Learned estimates of DFT results (not first-principles results):

With ML-r²SCAN+rVV10 with HSE06 band edges, we obtain for ZnSnSb2(110) with a PrCd(100) overlayer (remark: this method failed a lab check; 4f levels left out) a Schottky barrier Φn of 0.24 eV. Calculations on Fm-3m LaBi(100) on P2/c NiWO4(120) with ML-r²SCAN+rVV10 with HSE06 band edges (remark: this method failed a lab check) yield a Schottky barrier Φn of 0.58 eV. With ML-r²SCAN+rVV10 with HSE06 band edges, we obtain for CaZrO3(010) with a LuRh2(100) overlayer (remark: this method failed a lab check) a Schottky barrier Φn of 1.71 eV. With ML-r²SCAN+rVV10 with HSE06 band edges, we obtain for AlInN2(110) [wurtzite (10-10)] with a ScPt3(110) overlayer (remark: this method failed a lab check) a Schottky barrier Φn of 0.71 eV. With ML-r²SCAN+rVV10 with HSE06 band edges, we obtain for Pm-3m RuAl(110) on R-3 SbI3(10-11) (remark: this method failed a lab check) a Schottky barrier Φn of 0.82 eV. With ML-r²SCAN+rVV10 with HSE06 band edges, we obtain for B6O(0001) with a Ti2AlN(0001) overlayer (remark: this method failed a lab check) a Schottky barrier Φn of 0.17 eV. With ML-r²SCAN+rVV10 with HSE06 band edges, we obtain for P63/mmc WB2(0001) on P-4m2 Ga2AsP(100) [zincblende (110)] (remark: this method failed a lab check) a Schottky barrier Φn of 0.84 eV. With ML-r²SCAN+rVV10 with HSE06 band edges, we obtain for GaNbO4(110) (C2/m) with a RuO2(110) overlayer (remark: this method failed a lab check) a Schottky barrier Φn of 2.64 eV. Calculations on AlWO4(20-1) with a NiSb(10-11) overlayer with ML-r²SCAN+rVV10 with HSE06 band edges (remark: this method failed a lab check) yield a Schottky barrier Φn of 0.35 eV. Calculations on Pm-3m NdCd(110) on P-43m Cu3NbS4(110) with ML-r²SCAN+rVV10 with HSE06 band edges (remark: this method failed a lab check; 4f levels left out) yield a Schottky barrier Φn of 0.60 eV. With ML-r²SCAN+rVV10 with HSE06 band edges, we obtain for Si2N2O(010) with a ZrH2(101) overlayer (remark: this method failed a lab check) a Schottky barrier Φn of 3.84 eV. With ML-r²SCAN+rVV10 with HSE06 band edges, we obtain for RbF(100) with a PdHg(101) overlayer (remark: this method failed a lab check) a Schottky barrier Φn of 3.61 eV. Calculations on cubic ZnS(111)A with a La2BiO2(103) overlayer with ML-r²SCAN+rVV10 with HSE06 band edges (remark: this method failed a lab check) yield a Schottky barrier Φn of 1.31 eV. With ML-r²SCAN+rVV10 with HSE06 band edges, we obtain for P63/mcm Mn5Ge3(0001) on I-4 Cu2ZnGeTe4(001) (remark: this method failed a lab check) a Schottky barrier Φn of 0.13 eV. Calculations on hexagonal MoTe2(0001) with a Pt(100) overlayer with ML-r²SCAN+rVV10 with HSE06 band edges (remark: this method failed a lab check) yield a Schottky barrier Φn of 0.57 eV. With ML-r²SCAN+rVV10 with HSE06 band edges, we obtain for Zn3P2(001) with a FePt(001) overlayer (remark: this method failed a lab check) a Schottky barrier Φn of 0.79 eV.